A fitted model's guesses (not simulated directly):

- La2PdGa10 (I4/mmm, no. 139): ML-r2SCAN meta-GGA interband ε2 (3 eV) 19.1
- CoNi6Zn (P4/mmm): ML-r2SCAN meta-GGA interband ε2 (3 eV) 10.8
- TiRu2P3 (P2_12_12_1, no. 19): ML-r2SCAN+rVV10 interband ε2 (3 eV) 17.2
- TaRhAl (P-62m, no. 189): ML-r2SCAN meta-GGA interband ε2 (3 eV) 18.4
- ZrIrPdSn (F-43m): ML-r2SCAN meta-GGA interband ε2 (3 eV) 16.2
- Sr3Mg7Ag7 (P3, no. 143): ML-r2SCAN meta-GGA interband ε2 (3 eV) 3.62
- SrCaCuPd (Amm2, no. 38): ML-r2SCAN meta-GGA interband ε2 (3 eV) 6.83
- La4N2Al (C2/m): ML-r2SCAN meta-GGA interband ε2 (3 eV) 7.63
- Y2CoSiB2N2 (P-4m2, no. 115): ML-r2SCAN meta-GGA interband ε2 (3 eV) 8.4
- WPd6Cu (P4/mmm, no. 123): ML-r2SCAN meta-GGA interband ε2 (3 eV) 19.2
- CaNi2ZnGe2 (P-3m1, no. 164): ML-r2SCAN meta-GGA interband ε2 (3 eV) 8.3
- PrPd2Cu (Fm-3m, no. 225): ML-r2SCAN meta-GGA interband ε2 (3 eV) 13.0
- PtZn6Bi2 (Amm2, no. 38): ML-r2SCAN+rVV10 interband ε2 (3 eV) 16.5
- SrAg2BiCo (P4/nmm, no. 129): ML-r2SCAN+rVV10 interband ε2 (3 eV) 10.7
- CaPt9Cd2 (P4/mbm, no. 127): ML-r2SCAN meta-GGA interband ε2 (3 eV) 11.8
- MnTi3S6 (P-3m1, no. 164): ML-r2SCAN+rVV10 interband ε2 (3 eV) 7.06
- Y2Cu2Ru (I4/mmm): ML-r2SCAN meta-GGA interband ε2 (3 eV) 12.4
- La2RuSi2 (P4/mbm, no. 127): ML-r2SCAN meta-GGA interband ε2 (3 eV) 15.9
- Zr7Co5As5 (P4/nbm, no. 125): ML-r2SCAN meta-GGA interband ε2 (3 eV) 15.9
- Y3Ru2Cu (P4/mmm): ML-r2SCAN meta-GGA interband ε2 (3 eV) 10.4
- Ca2Ru4Ge3As (Amm2, no. 38): ML-r2SCAN meta-GGA interband ε2 (3 eV) 10.8
- TiMo9In2 (P4/mmm, no. 123): ML-r2SCAN meta-GGA interband ε2 (3 eV) 24.8
- Ca2YPt4Ga3 (P-4m2): ML-r2SCAN meta-GGA interband ε2 (3 eV) 8.8
- ErNb8Mo7N9 (P-1, no. 2): ML-r2SCAN meta-GGA interband ε2 (3 eV) 19.8